Estimates, from a fitted model

# ML-estimated energy of formation [eV/atom]; ML-estimated volume per atom V₀ [Å³ per atom]; ML-estimated characteristic Debye temperature [K]
CrRbF4: -3.09 15.28 353
IrInO3: -1.31 11.30 377
BaCuBr4: -1.52 30.8 147
HfAl0.88Zn2.12: -0.40 16.39 362
AlCdSnO4F: -2.42 12.12 424
CaSr2V2O8: -3.05 13.80 411
NdBr2 (Fm-3m): -2.03 32.2 164
Pb3In5: -0.02 28.0 104
LaSn2: -0.72 28.6 218
Ta2S3O14: -2.03 12.73 362
NiCs2I4: -1.10 46.3 91.6
Ni2Fe: -0.08 11.31 451
PdTa: -0.34 16.09 293
Ce0.6La0.4O1.9 (Fm-3m): -3.79 14.24 432
GdCo0.96Ni0.04O2.968: -2.59 10.61 454
Mg2W3O8: -2.35 10.94 471
FeHoSe3: -1.22 21.7 226
In3S: -0.33 24.8 169
VCr2: -0.01 12.64 534
Ta2S9: -0.65 22.3 190
O0.84Te0.16: -0.29 14.97 268
Nb2Sr4O9 (P2_1/c): -3.20 14.93 419
Cu10Nb7: 0.00 14.35 362
Ce0.66Y0.34: -0.07 33.6 149
AlNa3N2 (Ia-3): -0.60 13.74 514
Mg2Li: -0.06 21.9 401
ScGd3O6: -3.85 14.62 415
SeIr3: 0.08 15.70 258
MgSeO4: -1.67 12.03 482
Co2Rb6O5: -1.38 22.5 194
ScFe: -0.16 16.26 391
Al2Ta: -0.27 16.05 417